Estimates, from a fitted model

For each compound: ML-estimated band gap [eV]; ML-estimated coefficient of thermal conductivity [W/(m K)]; ML-estimated static dielectric constant; ML-estimated enthalpy of formation ΔH_f [eV/atom]
CuSbSO is 1.48 1.22 52 -0.74
CsScS2 is 3.18 1.78 13.0 -2.01
Zn3GaCu0.08Ag0.92S5 is 2.83 1.79 8.7 -0.86
AuSBr is 1.88 1.06 8.3 -0.11
In7LaSb8 is 0.21 1.53 28.6 -0.28
La0.85C0.15LuO4 is 4.72 2.25 16.7 -3.31
ScBCO2 (Cmc21) is 3.28 10.2 9.5 -2.28
LaSi5O8 is 5.33 3.21 8.3 -3.01